ML-r2SCAN+rVV10 with HSE06 band edges predicts that Pnma CaSnO3(100) on P43212 ZnP2(001) has a valence band offset Ev(film) − Ev(substrate) of -2.69 eV.
ML-r2SCAN+rVV10 gives amorphous Si₀.₅₆Se₀.₃₃Ge₀.₁₁ (remark: a learned potential made the glass) an energy of formation of -0.07 eV atom⁻¹.
ML-r2SCAN+U+rVV10 gives Ba2ThMoO6 (I4/m) an electron band mass of 1.07 m0.
ML-r2SCAN+rVV10 predicts that the (01-12) surface of Y4Au3Zr (R-3m) has an E_surf of 1.39 J/m2.
ML-HSE06 + SOC predicts that the junction between ZnCdSe (Zn content 68.75%) and AlPSb (Sb content 43.75%), (110) orientation, at the in-plane lattice constant of ZnSe₀.₇₅Te₀.₂₅ (remark: this method failed a lab check) has a valence band offset Ev(first layer) − Ev(second layer) of -0.89 eV.
ML-r2SCAN+rVV10 gives a C₂₆H₄₂N₄(101̄) slab (#2) an ionisation energy of 4.17 eV.
ML-HSE06 + SOC gives the junction between HgZnSe (Hg content 12.5%) and SiGe (Ge content 68.75%), (001) orientation, at the in-plane lattice constant of AlAs₀.₃₇₅P₀.₆₂₅ (remark: this method failed a lab check) a valence band offset Ev(first layer) − Ev(second layer) of -1.01 eV.
ML-r2SCAN+rVV10 with HSE06 band edges gives the Ga(010)/andalusite-structured Al₂SiO₅(101) interface a Schottky barrier to the conduction band of 2.80 eV.
ML-HSE06 + SOC gives the junction between ZnSe and In₀.₀₆₂₅Al₀.₉₃₇₅As₀.₉₃₇₅Sb₀.₀₆₂₅, (110) orientation, at the in-plane lattice constant of InP (remark: this method failed a lab check) a conduction band offset Ec(second layer) − Ec(first layer) of 0.54 eV.
ML-r2SCAN with HSE06's shift gives amorphous Al₀.₆₁Hf₀.₂₄Zr₀.₁₅Ox (remark: a learned potential made the glass; this method failed a lab check) an estimated optical band gap (Tauc) of 5.60 eV.
ML-r2SCAN+rVV10 gives amorphous Ge38Se40Pb22 (remark: a learned potential made the glass) a tensile modulus of 29.7 GPa.
ML-r²SCAN gives amorphous SiO₂/HfO₂ with a mixed-oxide dipole layer (75% Pr, 25% Sn) (remark: a learned potential made the glass; this method failed a lab check; the HfO2 is largely crystalline) a shift in threshold voltage of -0.490 V.
ML-r2SCAN+rVV10 gives amorphous Hf50Y36Al14 oxide (remark: a learned potential made the glass) a tensile modulus of 135 GPa.
ML-r²SCAN predicts that V₃Ta₂S₈ (#12) has an electron-phonon resistivity at 300 K of 160 μΩ-cm.
ML-r2SCAN with HSE06 band edges gives Hg vacancy in La3HgGaSe7 (P63) (in the growth that favours it most) (remark: further charges may be stable) a defect formation energy E^f for a mid-gap Fermi level of 0.60 eV.
ML-r²SCAN gives AlMo₂Sc (#216) an ωp of 2.12 eV.
ML-r²SCAN predicts that Th₄SiAs₃ (#13) has an electron-phonon resistivity at 300 K of 20.5 μΩ-cm.
ML-HSE06 + SOC predicts that the junction between AlGaAs (Al content 12.5%) and AlP, (001) orientation, at the in-plane lattice constant of GaAs (remark: this method failed a lab check) has a conduction band offset Ec(second layer) − Ec(first layer) of -0.42 eV.
ML-r2SCAN+rVV10 gives amorphous Si₀.₅₃Mg₀.₃₈Y₀.₀₉Ox (remark: a learned potential made the glass) a density of 2.96 g/cm^3.
ML-r²SCAN predicts that RuNiLiSi (#216) has an ωp of 5.87 eV.
ML-r²SCAN gives ZnSnNi₂ (#139) an estimated band gap of 0.00 eV.
ML-r²SCAN gives Rh₁₂Pd₃CuTa₄Zr (#216) a bulk modulus K of 246 GPa.
ML-r²SCAN predicts that TiRuRhIn (F-43m) has a formation energy of -0.67 eV atom⁻¹.
ML-r²SCAN gives dilute-limit Mg incorporation in hafnium (#194) an enthalpy of dissolution of the solute from its elemental form of 0.38 eV.